monoclinic La$_{2}$Mg$_{4}$AsGe$_{3}$ [No. 10] by ML-r2SCAN → plasma frequency 2.44 eV
orthorhombic Y-Pd-Al compound Y$_{3}$Pd$_{3}$Al$_{8}$ [No. 71] by ML-r2SCAN → plasma frequency 3.00 eV
tetragonal Y-Ru-Fe compound Y$_{4}$RuFe [No. 123] by ML-r2SCAN → plasma frequency 2.27 eV
tetragonal W-Cr-Ni compound WCrNi$_{2}$ [No. 123] by ML-r2SCAN → plasma frequency 4.63 eV
hexagonal La$_{5}$Ge$_{3}$Se [No. 193] by ML-r2SCAN → plasma frequency 1.41 eV
tetragonal Sc-Co-In compound Sc$_{3}$Co$_{2}$In [No. 123] by ML-r2SCAN → plasma frequency 3.81 eV
trigonal strontium thorium nitride (Sr$_{2}$Th$_{4}$N$_{5}$) [No. 164] by ML-r2SCAN, from the Fermi surface → mean plasma frequency 2.95 eV
cubic barium aluminum oxide (Ba$_{3}$AlO) [No. 221] by ML-r2SCAN → plasma frequency 2.63 eV